Rough figures, taken from calculations and perturbed at random

SnO (P4/nmm), interstitial He in the 0 charge state, tetragonal
functional: approximate r2SCAN
activation energy for migration (within the (0 0 1) plane): 0.75 eV

ZrO2 (P21/c), Sn interstitial in the +4 charge state, monoclinic
functional: approximate r2SCAN
hopping barrier for long-range diffusion (along [1 0 1]): 2.35 eV

orthorhombic YF3, Ag interstitial in charge state 0, unpaired electrons: 1
functional: approximate r2SCAN
diffusion barrier (along [0 1 0]): 0.38 eV

Sc2O3 (Ia-3), Sn atom at an interstitial site with charge 0, bixbyite
functional: approximate r2SCAN
migration barrier (in all three dimensions): 2.74 eV

zinc-blende InP, vacancy-mediated Ca_In (V_In partner), q = -4
functional: approximate r2SCAN
remark: The guest and the vacancy have formal charges of one sign, so they may repel, and be kept together only by the definition
migration energy (in all three dimensions): 1.45 eV

BN (P63/mmc), Si interstitial [+2], hexagonal
functional: approximate r2SCAN
kinetic barrier to long-range diffusion (within the (0 0 1) plane): 0.71 eV

zinc-blende ZnS, diffusing Si interstitials in the +4 charge state
functional: approximate r2SCAN
remark: In r2SCAN a form with the displaced host atom further from the guest, or the host further rearranged, lies up to 0.5 eV below the lowest compact form
migration barrier (in all three dimensions): 2.22 eV

GaP, interstitial H in the -1 charge state, zinc-blende
functional: approximate r2SCAN
migration barrier (in all three dimensions): 1.04 eV

Al2O3, Zn(i) carrying total charge 0, θ-phase
functional: approximate HSE06
energy barrier for diffusion (excluding formation) (along [0 1 0]): 0.37 eV

SiC, H on interstitial sites, q = -1, 4H
functional: approximate r2SCAN
hopping barrier for long-range diffusion (within the (0 0 1) plane): 2.27 eV